compound; space group; functional; unscreened Drude plasma frequency ħω_p [eV]
ordered Sr0.25Ca0.75Pd; P4/mmm; ML-DFT-r2SCAN; 4.15
SnNdRe2C; P4/mmm; ML-DFT-r2SCAN; 4.08
Al2Ga2Tc5Ni5; C2/m; ML-DFT-r2SCAN; 2.91
CuPdZn; P63/mmc; ML-DFT-r2SCAN; 7.24
PdAuCu6; P-6m2; ML-DFT-r2SCAN; 6.89
BiInPt4Sb2; I4/mmm; ML-DFT-r2SCAN; 5.80
Ga3RuSn3Ge2; R3m; ML-DFT-r2SCAN; 4.13
PdCaZn; R3m; ML-DFT-r2SCAN; 5.40
Fe17La3Ge2; R3m; ML-DFT-r2SCAN; 2.35
Rh2Pt9Tc3Y4Sr3; R3m; ML-DFT-r2SCAN; 2.45
TiLa2P3; C2/m; ML-DFT-r2SCAN; 2.81
Ga5Ru9Ba4; R-3m; ML-DFT-r2SCAN; 2.67
Ga4Mg4Ba; P42/nmc; ML-DFT-r2SCAN; 3.40
Pt4Re2CrTi3; P4/mmm; ML-DFT-r2SCAN; 3.64
Mo12Cu2Cr3La3Se3; Cmmm; ML-DFT-r2SCAN; 2.43
MgGe12; I-4m2; ML-DFT-r2SCAN; 1.73
Cu2Ti; Fd-3m; ML-DFT-r2SCAN; 4.33
Ca4Hf2InN2; I-4m2; ML-DFT-r2SCAN; 2.62
Ga2In6Sc3Mg9Ba2; Amm2; ML-DFT-r2SCAN; 2.71
Rh2Ni3Si; P-3m1; ML-DFT-r2SCAN; 3.73
SnTc2Ti3; P4/mmm; ML-DFT-r2SCAN; 3.27
TaInCu6Se8; P-4m2; ML-DFT-r2SCAN; 1.90
IrNiY6; Pmc21; ML-DFT-r2SCAN; 1.52
Au3Rh15Cu2Hf4; Immm; ML-DFT-r2SCAN; 3.30
NbThLaN3; P21/m; ML-DFT-r2SCAN; 2.67
CrNbCP; P-6m2; ML-DFT-r2SCAN; 2.35
Al9Ni3Y; R32; ML-DFT-r2SCAN; 3.51
PtSn2ScMg3Y3; Cmcm; ML-DFT-r2SCAN; 2.28
Rh4DyP4; P42/nmc; ML-DFT-r2SCAN; 3.03
Ni2Li2C; P4/mmm; ML-DFT-r2SCAN; 4.91
Ni12Ho2As7; P21/m; ML-DFT-r2SCAN; 2.18
Al8Au2Pd; C2/m; ML-DFT-r2SCAN; 5.34